At the ML-r2SCAN+U and HSE06 level, Mg2NiPa2O8 (space group C2/c) shows an electronic part of the relative permittivity (εel) of 4.16.

At the ML-r2SCAN+U and HSE06 level, ordered Mg0.75Zn0.25O (space group I4/mmm) shows an electronic part of the relative permittivity (εel) of 3.31.

At the ML-HSE06, on the structure from r2SCAN+U level, CuMg2O3 (space group P4/nmm) shows an electronic part of the relative permittivity (εel) of 4.05.

At the ML-r2SCAN level, Zn3SO4F4 (space group P2/c) shows an ε_elec from r2SCAN of 2.69.

According to ML-r2SCAN, Ag2CdSiS4 (space group I-4m2) has an ε_elec from r2SCAN of 5.91.

At the ML-r2SCAN level, LaYTeSe2 (space group Cc) shows an electronic part of the relative permittivity (εel) of 7.82.

At the ML-HSE06 level, Cr3Ge8MoS28 (space group P4/mmm) shows an electronic part of the relative permittivity (εel) of 5.86.

At the ML-r2SCAN level, SrSi7C3N14 (space group P-1) shows an ε_elec from r2SCAN of 3.51.

According to ML-HSE06, ZnCdAg4Sn2Se8 (space group P-1) has an electronic part of the relative permittivity (εel) of 7.41.

According to ML-PBEsol+U, Ca2Al3Cd2WO11 (space group I41/a) has an electronic part of the relative permittivity (εel) of 4.14.

According to ML-HSE06, Sr3HgON2 (space group P4/mmm) has an electronic part of the relative permittivity (εel) of 4.86.

According to ML-HSE06, NaTlZrBr6 (space group P-31c) has an electronic part of the relative permittivity (εel) of 3.64.

At the ML-HSE06 level, Ta15Mn6Ga2O43 (space group Pm) shows an electronic part of the relative permittivity (εel) of 5.14.

At the ML-r2SCAN and HSE06 level, BiCu2O4 (space group C2/c) shows an electronic part of the relative permittivity (εel) of 8.0.

At the ML-r2SCAN and HSE06 level, zinc difluoride (space group Pa-3) shows an electronic part of the relative permittivity (εel) of 2.44.

According to ML-r2SCAN+U and HSE06, Mn3Cr3O8 (space group C2/m) has an electronic part of the relative permittivity (εel) of 4.61.